Neural-network predictions for materials that may not exist:

ML-r2SCAN+rVV10 predicts that the (0001) surface of Cs2LiPuBr6 (P-3m1) has a specific surface energy of 0.18 J/m2.
ML-r2SCAN+rVV10 gives a neutral Ge vacancy (VGe) in CGe2Ta2 (P-3m1) (in the germanium-rich limit) an E_f of 0.65 eV.
ML-r2SCAN+rVV10 gives Gd2NBr2 (P-3m1) a modulus of rigidity of 22.6 GPa.
ML-r²SCAN predicts that the (01-12) surface of SrNdNb2O3N3 (R3) has a specific surface energy of 1.37 J/m2.
ML-r2SCAN+rVV10, quasi-harmonic to first order predicts that Ba2SSe3Si (P2_1) has a direction-averaged linear expansion coefficient α_L(300 K) computed with the r2SCAN functional of 17.8 10⁻⁶/K.
ML-HSE predicts that Ca2ZnTiO5 (Pnma) has a predicted bandgap of 3.85 eV.
ML-r2SCAN+rVV10 gives monolayer PtTe2 on Hf(0001) an unrelaxed work of separation W_sep of 2.05 J/m2.
ML-r²SCAN gives the (110) surface of ScNi2Au2 (I4/mmm) a specific surface energy of 1.26 J/m2.
ML-HSE predicts that LuNa2O8PW (Ibca) has an ε_inf of 2.67.
ML-r2SCAN with HSE06 band edges gives the TiRh3/Ge(110) metal-semiconductor junction (remark: this method failed a lab check) an n-type barrier height of 0.60 eV.
ML-r2SCAN on a learned potential's paths gives B vacancy hopping in Fe2CoNi3B3 (iron cobalt nickel boride) (Pm) (path: the easiest) a diffusion barrier of 1.51 eV.
ML-r²SCAN predicts that Mg6CoO8 (magnesium cobalt oxide) (Fm-3m) has a modulus of rigidity of 112 GPa.
ML-r²SCAN predicts that the interchange of one C atom and one H atom in C2H6Ag2N12 (C2/c) (charge: 0) has a formation energy of a close antisite pair of 1.05 eV.
ML-r2SCAN+rVV10 predicts that TeO2/Al2O3-doped ZrO2 glass (19.5 mol% TeO2 and 2.6 mol% Al2O3) (remark: a learned potential made the glass) has a gravimetric density of 5.37 g/cm³.
ML-r²SCAN predicts that the interface between Y3Rh and a-ZrO2 (remark: a learned potential made the glass; this method failed a lab check) has an effective gate work function φ_m,eff of 3.56 eV.
ML-r²SCAN predicts that the Na/AlN(0001) metal-semiconductor junction has a γ_int of 1.77 J/m2.
ML-r2SCAN with hybrid band edges gives the a-Be2Y2O5–Si interface (remark: a learned potential made the glass; this method failed a lab check) a conduction-band offset ΔE_c (Be2Y2O5 minus Si) of 2.15 eV.
ML-r2SCAN+rVV10 with HSE06 band edges predicts that the half-Heusler LiZnN(110)/trigonal SrZn2P2(0001) heterointerface, coincidence cell 2 has a band offset VBM(LiZnN) − VBM(SrZn2P2) of -0.57 eV.
ML-r²SCAN predicts that the (112) surface of Tc5Si3 (technetium silicide) (P4/mmm) has a specific surface energy of 2.30 J/m2.
ML-r²SCAN gives TiO2-doped SiO2 glass (14 mol% TiO2) (remark: a learned potential made the glass) a predicted electronic gap counting tail states of 3.97 eV.
ML-r2SCAN+rVV10 predicts that CaO-SiO2-P2O5-B2O3 glass (molar ratio 52.6:30.4:9.4:7.6) (remark: a learned potential made the glass) has a gravimetric density of 2.78 g/cm³.
ML-r2SCAN0 gives Ba4Dy7ErS16 (Pnma) an ε_inf of 5.20.
ML-r²SCAN predicts that Ho2La2PbS11Sc7(10-10) surface (P3m1) has a specific surface energy of 0.85 J/m2.
ML-HSE gives Cl incorporated on the S sublattice (ClS) in gallium monosulfide (GaS) (P6_3/mmc) (remark: further charges may be stable) a (1+/0) defect level above the top of the valence band of 1.69 eV.
ML-r2SCAN+U gives Cu5TaO6 (copper tantalum oxide) (C2/m) a predicted bandgap of 1.05 eV.
ML-r²SCAN gives YbVO4 (I41/a) (at 300 K) an isotope-pure lattice thermal conductivity (LTC) of 5.6 W/(m·K).
an ML model of a dielectric-dependent hybrid+SOC gives the β-Al1.25In0.25Ga0.5O3/β-Al1.5In0.25Ga0.25O3 interface (substrate: β-Ga2O3(001)) (remark: this method failed a lab check) a band offset CBM(β-Al1.5In0.25Ga0.25O3) − CBM(β-Al1.25In0.25Ga0.5O3) of 0.21 eV.
ML-HSE06+SOC predicts that the InGaAs (In content 56.25%)/HgCdS (Hg content 68.75%) interface (substrate: InP(001)) (remark: this method failed a lab check) has a band offset CBM(Hg0.6875Cd0.3125S) − CBM(In0.5625Ga0.4375As) of -0.49 eV.
ML-r2SCAN+rVV10 with HSE06 band edges gives Pnma GeS(001) on Fd-3m Ge(110), fit 3 a band offset VBM(GeS) − VBM(Ge) of -0.83 eV.
ML-r2SCAN+rVV10 predicts that the 1L-SnO/HfN(100) interface has an unrelaxed work of separation W_sep of 1.18 J/m2.
ML-r²SCAN gives Zr2Si on GaN(10-10) a γ_int of 0.06 J/m2.
ML-r²SCAN gives ScTaFe6Ni2Pt18 (P-1) a bulk elastic modulus of 227 GPa.